an ML model of a dielectric-dependent hybrid+SOC predicts that KTaO₃/PbHfO₃, (001) orientation, at the in-plane lattice constant of SrZr₀.₅Hf₀.₅O₃ (remark: this method failed a lab check) has a hole barrier from KTaO₃ into PbHfO₃ of -0.7 eV. an ML model of a dielectric-dependent hybrid+SOC gives β-Al₀.₇₅In₀.₂₅GaO₃/β-Al₁.₂₅In₀.₅Ga₀.₂₅O₃, (010) orientation, at the in-plane lattice constant of β-Al₀.₅In₀.₂₅Ga₁.₂₅O₃ (remark: this method failed a lab check) a hole barrier from β-Al₀.₇₅In₀.₂₅GaO₃ into β-Al₁.₂₅In₀.₅Ga₀.₂₅O₃ of 0.2 eV. an ML model of a dielectric-dependent hybrid+SOC gives β-(Al₀.₇₅Ga₀.₂₅)₂O₃/β-(Al₀.₇₅In₀.₂₅)₂O₃, (−201) orientation, at the in-plane lattice constant of β-Al₀.₂₅Ga₁.₇₅O₃ (remark: this method failed a lab check) a hole barrier from β-Al₁.₅Ga₀.₅O₃ into β-Al₁.₅In₀.₅O₃ of -0.3 eV. an ML model of a dielectric-dependent hybrid+SOC gives BiScO₃/LaGa₀.₅In₀.₅O₃, (001) orientation, at the in-plane lattice constant of CaHf₀.₂₅Ti₀.₇₅O₃ (remark: this method failed a lab check) a hole barrier from BiScO₃ into LaGa₀.₅In₀.₅O₃ of 1.1 eV. an ML model of a dielectric-dependent hybrid+SOC predicts that LaAlO₃/Ba₀.₅Sr₀.₅Sn₀.₂₅Ti₀.₇₅O₃, (001) orientation, at the in-plane lattice constant of BaSnO₃ (remark: this method failed a lab check) has a hole barrier from LaAlO₃ into Ba₀.₅Sr₀.₅Sn₀.₂₅Ti₀.₇₅O₃ of 0.0 eV. an ML model of a dielectric-dependent hybrid+SOC gives NaSbO₃/LaAlO₃, (001) orientation, at the in-plane lattice constant of Sr₀.₅Pb₀.₅Ti₀.₇₅Ge₀.₂₅O₃ (remark: this method failed a lab check) a hole barrier from NaSbO₃ into LaAlO₃ of -0.8 eV. an ML model of a dielectric-dependent hybrid+SOC predicts that β-AlGaO₃/β-(In₀.₁₂₅Ga₀.₈₇₅)₂O₃, (001) orientation, at the in-plane lattice constant of β-Al₀.₂₅Ga₁.₇₅O₃ (remark: this method failed a lab check) has a hole barrier from β-AlGaO₃ into β-In₀.₂₅Ga₁.₇₅O₃ of -0.1 eV. an ML model of a dielectric-dependent hybrid+SOC predicts that LaGaO₃/SrHf₀.₅Sn₀.₅O₃, (001) orientation, at the in-plane lattice constant of SrTiO₃ (remark: this method failed a lab check) has a hole barrier from LaGaO₃ into SrHf₀.₅Sn₀.₅O₃ of 0.6 eV. an ML model of a dielectric-dependent hybrid+SOC predicts that β-In0.25Ga1.75O3/β-AlIn0.25Ga0.75O3 on β-Ga2O3(010) (remark: this method failed a lab check) has a hole barrier from β-In₀.₂₅Ga₁.₇₅O₃ into β-AlIn₀.₂₅Ga₀.₇₅O₃ of 0.0 eV. an ML model of a dielectric-dependent hybrid+SOC gives Ba₀.₅Sr₀.₅Zr₀.₂₅Ge₀.₇₅O₃/K₀.₅Ag₀.₅NbO₃, (001) orientation, at the in-plane lattice constant of SrTiO₃ (remark: this method failed a lab check) a hole barrier from Ba₀.₅Sr₀.₅Zr₀.₂₅Ge₀.₇₅O₃ into K₀.₅Ag₀.₅NbO₃ of -0.5 eV. an ML model of a dielectric-dependent hybrid+SOC predicts that β-(In₀.₁₂₅Ga₀.₈₇₅)₂O₃/β-AlIn₀.₅Ga₀.₅O₃, (001) orientation, at the in-plane lattice constant of β-Al₀.₂₅In₀.₂₅Ga₁.₅O₃ (remark: this method failed a lab check) has a hole barrier from β-In₀.₂₅Ga₁.₇₅O₃ into β-AlIn₀.₅Ga₀.₅O₃ of 0.0 eV. an ML model of a dielectric-dependent hybrid+SOC predicts that LaGa₀.₂₅Sc₀.₇₅O₃/SrGeO₃, (001) orientation, at the in-plane lattice constant of LaScO₃ (remark: this method failed a lab check) has a hole barrier from LaGa₀.₂₅Sc₀.₇₅O₃ into SrGeO₃ of -0.2 eV.